Machine-learning estimates, not calculations

Calculations on the Ge_Cu-C_O complex in cuprite (Cu2O) with ML-estimated HSE06 yield an E_bind (EF at the VBM, positive if bound) of 0.92 eV.

With ML-predicted r²SCAN, we obtain for Se-vacancy-assisted migration of Se-site C in ZnSe (q = 0) a migration barrier of 1.94 eV.

With estimated HSE06, we obtain for Ga on In's site next to interstitial P in zinc-blende InP [F-43m] an E_bind (Ga_In× + P_i× ⇌ (Ga_In-P_i)×, positive if bound) of 0.42 eV.

With ML-estimated HSE06, we obtain for the La_Hf-Fe_Hf complex in monoclinic HfO2 (remark: shallow levels aren't counted) a trap depth Ec − Et (+/2+) of 5.57 eV.

Calculations on the C_i-Be_Ga complex in GaP with ML-predicted HSE06 (remark: shallow levels aren't counted) yield a trap level Et − Ev (0/+) of 0.65 eV.

With ML-predicted HSE06, we obtain for the V_N-Na_B complex in h-BN an E_bind (EF at the VBM, positive if bound) of 4.18 eV.

With ML-predicted HSE06, we obtain for Al on Si's site next to interstitial vanadium (V, which isn't a vacancy) in 4H-SiC [P63mc] an E_bind (EF at midgap, positive if bound) of 1.27 eV.

With ML-HSE06, we obtain for the Zn_O-C_O complex in ZnO an E_bind (C_O× + Zn_O•• ⇌ (C_O-Zn_O)••, positive if bound) of 1.9 eV.

Calculations on W migration by the interstitial mechanism in InGaAs2 [P-4m2] (ordered zinc-blende, charge +4) with ML-estimated HSE06 yield a migration barrier of 1.43 eV.

With ML-estimated HSE06, we obtain for the Lu_Zr-C_Zr complex in baddeleyite (ZrO2) (remark: shallow levels aren't counted) a trap level Et − Ev (5-/3-) of 4.98 eV.

With ML-predicted HSE06, we obtain for the Li_In-La_Zn complex in monoclinic InGaZnO4 [No. 10] (alloy in an ordered configuration) an E_bind (neutral pair from neutral constituents, positive if bound) of 2.99 eV.

With ML-HSE06, we obtain for Al-vacancy-assisted migration of Al-site Mn in AlN (q = -3) a migration barrier of 2.4 eV.

Calculations on the V_Al-Cu_Al complex in α-Al2O3 [No. 167] with ML-HSE06 (remark: shallow levels aren't counted) yield a trap level Et − Ev (-/0) of 1.48 eV.

Calculations on Sr_i diffusion in zinc-blende ZnS [No. 216] (q = +2) with estimated r²SCAN yield a migration barrier of 1.08 eV.

With estimated HSE06, we obtain for the Ni_i-V_Ge complex in zinc-blende SiGe (alloy in an ordered configuration) (remark: shallow levels aren't counted) a trap level Et − Ev (2-/-) of 0.68 eV.

Calculations on the Na_i-F_Si complex in Si with ML-HSE06 yield an E_bind (neutral pair from neutral constituents, positive if bound) of 1.53 eV.